Machine-learning estimates, not calculations

## cubic BN, Ta_B-Be_i pair
ML-estimated HSE06 results
complex binding energy for total charge -1: 2.07 eV

## 4H-SiC, Cu on C's site next to a vacancy of C
ML-estimated HSE06 results
energy lowering upon pairing, Cu_C(-2) + v_C(0) → Cu_C–v_C(-2): 2.34 eV

## wurtzite AlN (space group P63mc), complex of a Mn atom occupying an Al site and substitutional Sc on the Al sublattice
estimated HSE06 results
pair binding energy at total charge 0: 0.12 eV

## bcc Nb, Ru_Nb bound to a nearest-neighbour Nb vacancy
surrogate r2SCAN results
rate-limiting migration barrier: 1.58 eV

## ZrSiO4 (space group I41/amd), extra Fe atom between lattice sites next to Se on the O sublattice
estimated HSE06 results
remark: shallow levels aren't counted
ε(+4/+3) referenced to the valence band edge: 0.49 eV

## 2H-WSe2 (space group P63/mmc), Re on the W site paired with Sr in place of one W atom
ML-HSE06 results
fixed-charge binding energy for Re_W(+1) + Sr_W(-1) → Re_W–Sr_W(0): 0.7 eV

## bulk 2H-MoS2, Li-on-Mo substitution as a nearest neighbour of one K atom in an interstitial position
ML-predicted HSE06 results
binding energy (attraction positive) for Li_Mo(-1) + K_i(+1) → Li_Mo–K_i(0): 0.99 eV

## wurtzite BeO, Ga on the Be sublattice with C substituting for O as its nearest neighbour
ML-predicted HSE06 results
remark: shallow levels aren't counted
+5/+4 charge-state transition energy above the VBM: 0.28 eV

## α-Al2O3, first-neighbour pair formed by substitutional As on the Al site and Ga substituting for Al
estimated HSE06 results
complex binding energy with E_F at the conduction band's bottom: -0.6 eV

## MgO (space group Fm-3m), complex of Mn on the Mg site and a Zn_Mg substitution
estimated HSE06 results
remark: shallow levels aren't counted
energy of the +1/0 transition below the conduction band bottom: 4.09 eV

## Cu2O (space group Pn-3m), B in interstitial configuration carrying total charge +3, cuprite
ML-HSE06 results
kinetic barrier to long-range diffusion: 0.96 eV

## CaF2 (space group Fm-3m), substitutional Ge on the Ca sublattice diffusing with a Ca vacancy [0], fluorite-type
ML-predicted HSE06 results
long-range migration barrier: 1.91 eV

## monoclinic HfO2 (space group P21/c), In occupying one Hf site adjacent to Nb at a site normally held by Hf
ML-HSE06 results
binding energy (positive if they attract) (Fermi level at the host's own trapped hole's level): -0.12 eV

## alpha-quartz SiO2 (space group P3221), Na in place of one Si atom paired with an extra, interstitial N atom
ML-estimated HSE06 results
remark: shallow levels aren't counted
transition level above valence band (0/-1): 2.65 eV

## crystalline InGaZnO4, with Ga and Zn ordered in rows, tungsten in place of one indium atom beside a calcium atom occupying a zinc site
surrogate HSE06 results
binding energy (positive if they attract) (Fermi level at the valence band's top): 0.06 eV

## zinc-blende GaAs (space group F-43m), complex of substitutional Si on the Ga site and substitutional Cl on the As site at nearest-neighbour separation
surrogate HSE06 results
remark: shallow levels aren't counted
energy of the +3/+1 transition above the valence band top: 0.43 eV